Q: What does ML-r²SCAN+rVV10 give for Ag2SiLi3 (space group No. 111) (remark: without LO-TO splitting)?
A: The top optical phonon is 432 cm-1.

Task: estimate the ML-r²SCAN result for RaTa2O6 (space group No. 63) (remark: without LO-TO splitting).
Answer: top optical phonon 902 cm-1

Task: estimate the ML-r²SCAN result for ZnFe6P4 (space group No. 187) (remark: without LO-TO splitting).
Answer: top optical phonon 438 cm-1

Q: What does ML-r²SCAN+rVV10 give for MoIn15As16 (space group No. 42) (remark: without LO-TO splitting)?
A: The top optical phonon is 251 cm-1.

Q: What does ML-r²SCAN give for In3Ga3B4TeO16 (space group No. 2) (remark: without LO-TO splitting)?
A: The top optical phonon is 1250 cm-1.

Task: estimate the ML-r²SCAN result for lithium chlorite (space group No. 138) (remark: without LO-TO splitting).
Answer: top optical phonon 856 cm-1

Q: What does ML-r²SCAN give for Cs2NaYBr6 (space group No. 166) (remark: without LO-TO splitting)?
A: The top optical phonon is 228 cm-1.

Task: estimate the ML-r²SCAN result for YRhTiO5 (space group C2/c) (remark: without LO-TO splitting).
Answer: top optical phonon 777 cm-1

Q: What does ML-r²SCANh give for Sr4CaTa2Ti2In2O17 (space group No. 82) (remark: without LO-TO splitting)?
A: The top optical phonon is 843 cm-1.

Task: estimate the ML-r²SCAN result for SrMnNF (space group No. 129) (remark: without LO-TO splitting).
Answer: top optical phonon 516 cm-1

Q: What does ML-r²SCAN give for Ca2Fe2TaN5 (space group Pnma) (remark: without LO-TO splitting)?
A: The top optical phonon is 839 cm-1.

Q: What does ML-r²SCAN+rVV10 give for Y8HfN8F2 (space group No. 166) (remark: without LO-TO splitting)?
A: The top optical phonon is 593 cm-1.

Task: estimate the ML-r²SCAN+rVV10 result for Sb2CaF12 (space group P-1) (remark: without LO-TO splitting).
Answer: top optical phonon 690 cm-1

Q: What does ML-r²SCAN+rVV10 give for Ni2CrS4 (space group No. 74) (remark: without LO-TO splitting)?
A: The top optical phonon is 400 cm-1.

Task: estimate the ML-r²SCAN+rVV10 result for TiIn7CoSe2S12 (space group No. 146) (remark: without LO-TO splitting).
Answer: top optical phonon 354 cm-1

Q: What does ML-r²SCAN give for ScSi2Ru2Pt15Au12 (space group No. 139) (remark: without LO-TO splitting)?
A: The top optical phonon is 312 cm-1.